Estimates for ideal, clean interfaces

ML-r2SCAN+rVV10 gives tetragonal NbTe4(111) on cubic YB12(111) a work of separation per unit area of 1.62 J m⁻².

ML-r2SCAN+rVV10 predicts that hcp Er(10-10) on cubic LaZn(111) has a work of separation per unit area of 2.16 J m⁻².

ML-r2SCAN+rVV10 predicts that cubic BeS(100) on layered LiNbO2(0001) has a work of separation per unit area of 1.45 J m⁻².

ML-r2SCAN+rVV10 gives P6222 TaGe2(10-10) on Pm-3m TbHg(100) a work of separation per unit area of 3.06 J m⁻².

ML-r2SCAN+rVV10 predicts that tetragonal NbAs(103) on β-KBiS2(11-20) (remark: this method failed a lab check: work of separation) has a work of separation per unit area of 0.66 J m⁻².

ML-r2SCAN+rVV10 predicts that MoB(112) with a Zn(0001) overlayer (remark: this method has passed no lab check, and failed one on pairs that react) has an interface separation energy of 2.42 J m⁻².

ML-r2SCAN+rVV10 predicts that L12 HfIr3(100) on tetragonal ZnSiAs2(100) (remark: this method failed a lab check: work of separation) has a work of separation per unit area of 3.48 J m⁻².

ML-r2SCAN+rVV10 gives Fm-3m Ni(110) on Im-3m Nb(110) a work of separation per unit area of 4.57 J m⁻².